# Output of a DFT surrogate for real and hypothetical materials

Task: estimate the ML-HSE06 result for cubic FrCl (F-43m, cubic).
Answer: electronic permittivity 2.39

Task: estimate the ML-r²SCAN result for monoclinic PbHfO4 (Cm, monoclinic).
Answer: electronic permittivity by r2SCAN 5.27